# Approximate values from a learned model for materials that may not exist (not first-principles results)

[ML-DFT (r2SCAN)] crystalline AlTc/Al2O3 stack, with 7 O/nm² at the interface (remark: a learned potential made the glass): work per unit area to separate the interface without relaxation = 2.46 J/m²
[ML-DFT (r2SCAN)] crystalline Ta3Pd/ZrO2 stack (remark: a learned potential made the glass): work per unit area to separate the interface without relaxation = 3.62 J/m²
[ML-DFT (r2SCAN)] crystalline AlCr/ZrO2 stack, with 7 O/nm² at the interface (remark: a learned potential made the glass): work per unit area to separate the interface without relaxation = 2.95 J/m²
[ML-DFT (r2SCAN)] crystalline MoTc/Al2O3 stack, with 7 O/nm² at the interface (remark: a learned potential made the glass): work per unit area to separate the interface without relaxation = 1.89 J/m²
[ML-DFT (r2SCAN)] crystalline NbC on amorphous SiO2 (remark: a learned potential made the glass): work per unit area to separate the interface without relaxation = 0.87 J/m²
[ML-DFT (r2SCAN)] crystalline Sb on amorphous ZrO2 (remark: a learned potential made the glass): work per unit area to separate the interface without relaxation = 0.25 J/m²
[ML-DFT (r2SCAN)] crystalline Nb3Au/Al2O3 stack (remark: a learned potential made the glass): work per unit area to separate the interface without relaxation = 2.66 J/m²
[ML-DFT (r2SCAN)] crystalline AlRu/SiO2 stack (remark: a learned potential made the glass): work per unit area to separate the interface without relaxation = 1.12 J/m²
[ML-DFT (r2SCAN)] crystalline NiTc/SiO2 stack (remark: a learned potential made the glass): work per unit area to separate the interface without relaxation = 1.01 J/m²
[ML-DFT (r2SCAN)] crystalline NbAlC2/HfO2 stack (remark: a learned potential made the glass): work per unit area to separate the interface without relaxation = 2.75 J/m²
[ML-DFT (r2SCAN)] CdGa/Al2O3 stack (remark: a learned potential made the glass): work per unit area to separate the interface without relaxation = 0.60 J/m²
[ML-DFT (r2SCAN)] Ba3Re/ZrO2 stack (remark: a learned potential made the glass): work per unit area to separate the interface without relaxation = 2.85 J/m²
[ML-DFT (r2SCAN)] crystalline Zn3Ru on amorphous ZrO2 (remark: a learned potential made the glass): work per unit area to separate the interface without relaxation = 1.22 J/m²
[ML-DFT (r2SCAN)] crystalline Zr3NbN4 on amorphous HfSiO4 (remark: a learned potential made the glass): work per unit area to separate the interface without relaxation = 1.37 J/m²
[ML-DFT (r2SCAN)] crystalline MoOs/ZrO2 stack (remark: a learned potential made the glass): work per unit area to separate the interface without relaxation = 2.89 J/m²
[ML-DFT (r2SCAN)] BiTa/ZrO2 stack (remark: a learned potential made the glass): work per unit area to separate the interface without relaxation = 0.30 J/m²